Surrogate-model predictions

With estimated HSE, we obtain for a complex of a titanium-for-aluminum substitution and an arsenic-for-nitrogen substitution in AlN (remark: shallow levels aren't counted) a trap level E_t − E_v (+1/+2) of 0.54 eV.
With surrogate HSE, we obtain for a complex of a titanium-for-germanium substitution and an iron-for-germanium substitution in hexagonal GeO2 (remark: shallow levels aren't counted) a trap level E_t − E_v (−1/0) of 3.13 eV.
With estimated HSE, we obtain for Al on Si's site next to H on Si's site in 4H-SiC (space group P63mc) (remark: shallow levels aren't counted) a trap level E_t − E_v (−1/0) of 0.38 eV.
Calculations on a complex of an iodine-for-fluorine substitution and a chlorine-for-fluorine substitution in cubic CaF2 with surrogate HSE (remark: shallow levels aren't counted) yield a trap level E_t − E_v (−1/0) of 8.9 eV.
Calculations on a complex of an iron-for-silicon substitution and an arsenic-for-oxygen substitution in zircon-type HfO4Si with surrogate HSE (remark: shallow levels aren't counted) yield a trap level E_t − E_v (0/+1) of 2.75 eV.
Calculations on a complex of a tin-for-aluminum substitution and a carbon-for-aluminum substitution in corundum (Al2O3) with ML-predicted HSE (remark: shallow levels aren't counted) yield a trap level E_t − E_v (0/+1) of 4.43 eV.
Calculations on a complex of an arsenic vacancy and a fluorine-for-arsenic substitution in AlAs with estimated HSE (remark: shallow levels aren't counted) yield a trap level E_t − E_v (+1/+2) of 0.58 eV.
With ML-HSE, we obtain for a complex of lithium at an interstitial site and an oxygen-on-zirconium antisite in monoclinic O2Zr (remark: shallow levels aren't counted) a trap level E_t − E_v (+2/+3) of 0.83 eV.
With ML-HSE, we obtain for a complex of a tungsten-for-hafnium substitution and a tungsten-for-hafnium substitution in baddeleyite-type HfO2 (remark: shallow levels aren't counted) a trap level E_t − E_v (+2/+3) of 2.56 eV.
With estimated HSE, we obtain for Cl on O's site next to Re on Zn's site in wurtzite ZnO (space group P63mc) (remark: shallow levels aren't counted) a trap level E_t − E_v (+2/+3) of 1.34 eV.
With ML-HSE, we obtain for a complex of a carbon-for-phosphorus substitution and a boron-for-indium substitution in InP (remark: shallow levels aren't counted) a trap level E_t − E_v (−1/+2) of 0.04 eV.
Calculations on B on Si's site next to Hf on Si's site in alpha-quartz SiO2 (space group P3221) with estimated HSE (remark: shallow levels aren't counted) yield a trap level E_t − E_v (−1/0) of 2.1 eV.